Machine-learning estimates for real and hypothetical materials (not simulated directly).

tetragonal Cr7Ga42Cu7Hg7Au3 (P4/mmm); ML-r2SCAN; unscreened plasma frequency 3.49 eV